Task: estimate the ML-PBEsol with spin–orbit coupling result for In2 Pd1 Zn1 in Cmcm.
Answer: resistivity at 300 K 15.9 μΩ cm

Q: What does ML-r2SCAN give for Eu2Co17 in R-3m?
A: The resistivity at 300 K is 20.7 μΩ cm.

Q: What does ML-r2SCAN give for Ga2 Ni3 Tb1 in P6/mmm?
A: The resistivity at 300 K is 17.2 μΩ cm.

Q: What does ML-r2SCAN give for Er4 Rh7 Si6 in Im-3m?
A: The resistivity at 300 K is 45.6 μΩ cm.